Estimates, from a fitted model

# ML-estimated static dielectric constant; ML-estimated Debye characteristic temperature [K]; ML-estimated band gap [eV]
CaTa$_2$O$_3$(PO$_4$)$_2$: 19.3, 460, 4.23
Sr$_{0.06}$MnCu$_{0.94}$O$_3$: 21.8, 560, 0.76
Ti0.3Si0.7NiF6: 4.94, 430, 4.36
Sr$_2$SbBr$_7$: 12.4, 150, 3.11
LaNdO3: 28.7, 380, 5.06
CsNa$_3$GeO$_4$: 8.3, 330, 4.51
Sc1.8Nd0.2GeO5: 12.4, 550, 5.56
TbHfNbS$_6$: 26.8, 270, 1.15